Output of a DFT surrogate for materials that may not exist (not first-principles results).

We ran ML-r2SCAN+rVV10 with HSE06 band edges on cubic Cu3TaSe4 (110)/t-ZrO2 (100) and found that its valence offset (film less substrate) is 2.6 eV.
When YAg3(CBr)6·3H2O in P63/mcm is calculated with ML-r2SCAN+rVV10, the hole mass is 2.1 m_e.
When the a-HfO2/AlNb interface is calculated with ML-DFT-r2SCAN (remark: a learned potential made the glass; this method failed a lab check), the effective work function is 3.6 eV.
When an a-Ge0.7Lu0.3O1.85/Si3Ge gate stack is calculated with ML-r2SCAN with hybrid band edges (remark: a learned potential made the glass; this method failed a lab check), the electron barrier is 0.8 eV.
We ran ML-r2SCAN+rVV10 on InCuP2Se6 (2L) (remark: this method failed a lab check) and found that its work of separation is 0.28 J/m².
When BaCdBrO6 in C2 is calculated with ML-DFT-r2SCAN, the energy of formation is -0.9 eV/atom.
When FrRbPb2F6 in I222 is calculated with ML-DFT-r2SCAN, the mean electron mass is 0.8 m_e.
We ran ML-DFT-r2SCAN on the (01-11) facet of Y-Al-Ga compound YAl2Ga2 in P-3m1 and found that its surface energy is 0.8 J/m2.
When ZnSO4 in Cmcm is calculated with ML-DFT-r2SCAN, the electronic permittivity is 2.9.
We ran ML-r2SCAN+rVV10 with HSE06 band edges on I41/amd Mg2NF(001) on I-42d CuInSe2(110) and found that its valence offset (film less substrate) is -1.0 eV.
When monolayer WSe2 on IrTe2 is calculated with ML-r2SCAN+rVV10, the unrelaxed work of separation is 0.3 J/m².
When amorphous SnGeAsSb (atomic ratio Sn:Ge:As:Sb = 42:34:18:6) is calculated with ML-r2SCAN+rVV10 (remark: a learned potential made the glass), the Young's modulus is 51 GPa.
When the (Cd_Be + Be_Cd) defect complex in beryllium cadmium zinc sulfide (Be2CdZnS4) in I-42m (charge: 0) is calculated with ML-DFT-r2SCAN, the energy to exchange two nearby atoms is 0.0 eV.
When Ba4ZrTiSn2O12 in Cm is calculated with ML-DFT-r2SCAN, the predicted band gap is 3.4 eV.
We ran ML-r2SCAN+rVV10 on amorphous SiSeS (atomic ratio Si:Se:S = 46:27:27) (remark: a learned potential made the glass) and found that its Young's modulus is 26 GPa.
We ran ML-DFT-r2SCAN on antimony in ruthenium at 600 K and found that its free energy of segregation to grain boundaries is -0.8 eV.